formula	space group	case	method	remark	result
AlGaN₂ (101̄0)–LaPt₅ interface	-	-	ML-r²SCAN with HSE06 band edges	this method failed a lab check	n-type SBH 2.42 eV
Fe (110)–Al-ended 211 MAX-type Ti₂AlN (0001) interface	-	-	ML-r²SCAN+rVV10	this method failed a lab check	separation work 3.97 J/m²
CuGe3SbTe	P3m1	-	ML-HSE06	-	predicted energy gap 0.00 eV
Tl₆SBr₄ (022̄1) surface	P321	-	ML-r²SCAN+rVV10	-	specific surface energy 0.26 J/m²
SnGe₁₉Si₁₂	P4/m	Sb_Ge defect, in the growth that favours it most	ML-r²SCAN with HSE06 band edges	further charges may be stable	energy of defect formation with the Fermi level at the gap centre 0.75 eV
TmLuTa4C2Se2	Aea2	-	ML-r²SCAN	4f levels left out	predicted energy gap 0.00 eV
Sn	I4₁/amd	dilute Sc solute	ML-r²SCAN	-	E_sol relative to the pure solute element -0.62 eV
K4Lu3Fe5F28	R-3	-	ML-r²SCAN+U	-	hole effective mass mh* 24.8 mₑ
KNaIn₂S₄	R3̄m	-	ML-r²SCANh	-	high-frequency dielectric constant 4.96
amorphous SiO₂/HfO₂ gate stack with 75% La–25% V oxide dipole layer	-	-	ML-r²SCAN	a learned potential made the glass; this method failed a lab check; the HfO2 is largely crystalline	shift in threshold voltage -0.502 V
ZnO (0001̄)–ZrNi interface	-	-	ML-r²SCAN	-	interfacial energy -4.28 J/m²
a-HfO₂ covered by crystalline Zr₃CaSn₄, interfacial oxygen 7 nm⁻²	-	-	ML-r²SCAN	a learned potential made the glass	unrelaxed W_sep 3.20 J/m²
Ti₃Pt₂Rh₂As₄	P3̄m1	-	ML-HSE06	-	predicted energy gap 0.00 eV
Be₅Te₃Se₂	I4̄m2	Li_Be defect	ML-r²SCAN with HSE06 band edges	further charges may be stable	(1−/0) level relative to the valence band maximum 0.16 eV
GaSb/In₀.₉₃₇₅Al₀.₀₆₂₅As₀.₆₈₇₅Sb₀.₃₁₂₅ heterostructure grown on In₀.₂₅Ga₀.₇₅As(001)	-	-	ML-HSE06 + spin-orbit coupling	this method failed a lab check	conduction band offset ΔEc (positive if lower in the first layer) -0.70 eV
YNb₂₈C₄	P2₁/m	-	ML-PBEsol	-	electron-phonon resistivity at 300 K 82 μΩ·cm